Machine-learning estimates, not calculations

formula, symmetry, system, theory, remark, result
ZnO, P63mc, "Mn on interstitial sites in charge state +4, wurtzite", estimated r2SCAN, -, migration barrier 1.29 eV
SnO2, P42/mnm, "interstitial silicon diffusion, rutile, charge 0", ML-r2SCAN, -, long-range migration barrier 0.96 eV
AlN, P63mc, "+2 state of diffusing He interstitials, wurtzite", estimated r2SCAN, -, diffusion barrier 1.67 eV
monoclinic HfO2, P21/c, first-neighbour pair formed by the Si_Hf substitutional defect and a single Te atom replacing O, ML-estimated HSE06, -, complex binding energy for total charge +2 2.51 eV
rutile GeO2, -, nearest-neighbour pair of the Li interstitial and a single Ge vacancy, ML-HSE06, -, binding energy of the pair in charge state -3 3.72 eV
HfZrO4, Pc, "Cu interstitial with charge -1, ordered ferroelectric", estimated HSE06, -, energy barrier for diffusion (excluding formation) 1.24 eV
α-quartz SiO2, -, nearest-neighbor pair of Y in place of one Si atom and As substituting for Si, surrogate HSE06, -, binding energy with the Fermi level at the valence band's top -0.07 eV
diamond-cubic Ge, -, Zn on Ge's site next to interstitial O, surrogate HSE06, -, neutral complex dissociation energy 0.21 eV
bulk 2H-WS2, -, Si occupying one W site immediately neighbouring a single Te atom replacing S, ML-estimated HSE06, -, binding energy evaluated at the valence band's top 0.28 eV
orthorhombic Si2N2O, -, complex of Te substituting for O and a Co interstitial, surrogate HSE06, shallow levels aren't counted, transition level above valence band (+2/+1) 0.96 eV
anatase TiO2, -, Zr_Ti substitution beside sulfur in place of one oxygen atom, ML-HSE06, -, complex binding energy for total charge +2 -0.13 eV
β-SiC, -, nearest-neighbor pair of substitutional magnesium on the carbon sublattice and germanium substituting for carbon, ML-HSE06, -, pair binding energy at total charge -1 0.23 eV
HfSiO4, I41/amd, Sr_Si substitutional defect paired with Sr at a site normally held by Si at nearest-neighbour distance, estimated HSE06, -, reaction energy gain for Sr_Si(-1) + Sr_Si(-1) → Sr_Si–Sr_Si(-2) 0.83 eV
ZrSiO4, I41/amd, one S atom in place of a host O atom with one Sb atom in place of a host Si atom as its nearest neighbour, surrogate HSE06, -, binding energy (positive if they attract) (S_O(+2) + Sb_Si(+1) → S_O–Sb_Si(+3)) -0.39 eV
θ-Al2O3, C2/m, first-neighbour pair formed by one Cd atom in place of a host Al atom and the Al monovacancy, estimated HSE06, -, binding energy of the complex formed via Cd_Al(-1) + v_Al(-2) → Cd_Al–v_Al(-3) -0.54 eV
InGaZnO4, P2/m, "nearest-neighbor pair of a chromium interstitial and substitutional gallium on the zinc sublattice, an ordered alloy", ML-estimated HSE06, shallow levels aren't counted, energy of the +2/+1 transition above the valence band top 2.2 eV